Estimates from a network trained on simulations for materials that may not exist (not first-principles results)

La3Pt8Na in R3m; ML-DFT (r2SCAN); elastic constant C13 103 GPa
CoHf₉CaTeO₂₁ in I4mm; ML-DFT (r2SCAN); elastic constant C13 118 GPa
InZnAu₁₄ in P4/mmm; ML-DFT (r2SCAN); elastic constant C13 137 GPa
Nb₂ZnSr₃O₉ in P-3m1; ML-DFT (r2SCAN); elastic constant C13 99 GPa
Ca2AuAg in R3m; ML-r²SCAN+rVV10; elastic constant C13 24 GPa
B14H12RhN4O2 in C2/c; ML-r²SCAN+rVV10; elastic constant C13 17 GPa
Pd₆Ag₄Cu₇Al₂YCa in Pmm2; ML-DFT (r2SCAN); elastic constant C13 96 GPa
WMnSi in P3212; ML-DFT (r2SCAN); elastic constant C13 129 GPa
C₁₆H₁₂Cl₂HgTi₄O₂ in P-1; ML-r²SCAN+rVV10; elastic constant C13 14 GPa
C₄H₄P₄Cl₂ in P2₁/c; ML-r²SCAN+rVV10; elastic constant C13 10 GPa
GaAlBa₂S₅ in Cmc2₁; ML-r²SCAN+rVV10 and r²SCAN; elastic constant C13 30 GPa
AlScTeS in R3m; ML-DFT (r2SCAN); elastic constant C13 23 GPa
Ni₂Mn₃O₅ in Immm; ML-r²SCAN+U; elastic constant C13 126 GPa
Sc3PdNi in Cmcm; ML-DFT (r2SCAN); elastic constant C13 68 GPa
PtCo₂Hf₂ in P4/mbm; ML-DFT (r2SCAN); elastic constant C13 133 GPa
ZnCu₂Y₆ in Immm; ML-DFT (r2SCAN); elastic constant C13 39 GPa
Ti6CAg2 in C2/m; ML-DFT (r2SCAN); elastic constant C13 89 GPa
MoGeP in P-1; ML-r²SCAN+rVV10; elastic constant C13 88 GPa
LaCa₂SrF₂ in R-3m; ML-DFT (r2SCAN); elastic constant C13 19 GPa
Pd₈Ti in I4/mmm; ML-DFT (r2SCAN); elastic constant C13 168 GPa
ScTa₃S₃ in P6₃/m; ML-DFT (r2SCAN); elastic constant C13 93 GPa
Al₁₁La₃ in Immm; ML-DFT (r2SCAN); elastic constant C13 44 GPa
Hf5Te8 in R-3m; ML-DFT (r2SCAN); elastic constant C13 29 GPa
Pt₃La₇ in P6₃mc; ML-DFT (r2SCAN); elastic constant C13 34 GPa